A fitted model's guesses for real and hypothetical materials:

Q: What does ML-r2SCAN give for ThHf2S6 in P-31m?
A: The ε(0) is 21.9.

Q: What does ML-HSE06 give for V2Sr2O7 in C2/m, No. 12?
A: The ε(0) is 8.5.

Task: estimate the ML-r2SCAN result for Gd2Ba2O5 in P21/m, No. 11.
Answer: ε(0) 19.5

Task: estimate the ML-r2SCAN result for Re2NaK3O9 in P63/mmc, No. 194.
Answer: ε(0) 8.7